ML estimates for real and hypothetical materials (not first-principles results).

Ag₂SiS₃(001) [P2₁/c] with a MoTe₂(001) [P2₁/m] overlayer was studied in ML-r2SCAN+rVV10 with HSE06 band edges (remark: this method failed a lab check), where its electron barrier equals 1.71 eV.

Within ML-r2SCAN+rVV10 with HSE06 band edges, Cu₂CdSiS₄(010) [Pmn2₁] with a TiRe(110) [Pm-3m] overlayer (remark: this method failed a lab check) is found to have an electron barrier of 1.09 eV.

NaCl(100) [Fm-3m] with a NiSi₂(111) [Fm-3m] overlayer was studied in ML-r2SCAN+rVV10 with HSE06 band edges (remark: this method failed a lab check), where its electron barrier equals 3.03 eV.

MgB₇(001) [Imma] with a BaMoO₃(110) [Pm-3m] overlayer was studied in ML-r2SCAN+rVV10 with HSE06 band edges (remark: this method failed a lab check), where its electron barrier equals 1.05 eV.